compound & space group & method & product of electrical resistivity ρ and carrier mean free path λ [×10⁻¹⁶ Ω m²] \\
\hline
PtIr$_{2}$Co$_{6}$As$_{3}$ & C2/m & ML-r2SCAN & 21 \\